compound & symmetry & system & theory & remark & result \\
\hline
Bi3RhS2 & P63/mmc & - & ML-r2SCAN meta-GGA & - & formation energy from the elements -0.27 eV per atom \\
BiGaO4 (bismuth gallium oxide) & I4_1md, #109 & - & ML-r2SCAN meta-GGA & - & formation energy from the elements -1.35 eV per atom \\
TaO2(100) [P4_2/mnm] on Ru(10-10) [P6_3/mmc] & - & - & ML-r2SCAN+rVV10 & this method failed a lab check & ideal work of separation 2.58 J/m^2 \\
Nb3Au2 on GaN(0001) & - & - & ML-r2SCAN meta-GGA & - & interfacial energy per unit area (γ_int) 1.06 J/m^2 \\
Ga0.625Al0.375As/In0.1875Al0.8125As0.8125Sb0.1875 heterojunction grown on In0.3125Al0.6875P(001) & - & - & ML-HSE06 with spin–orbit coupling & this method failed a lab check & ΔE_c (In0.1875Al0.8125As0.8125Sb0.1875 relative to Al0.375Ga0.625As) -0.36 eV \\
Ag6 Hg6 O15 Si1 Ti2 & C2, #5 & - & ML-r2SCAN+rVV10 & - & formation energy from the elements -1.17 eV per atom \\
LaYFe2O6 & Pmc21 & (010) surface & ML-r2SCAN meta-GGA & - & ΔE_OOH* (r2SCAN) 3.31 eV \\
Nb2CuAl5 & P4/mmm & - & ML-r2SCAN meta-GGA & - & predicted E_g 0.00 eV \\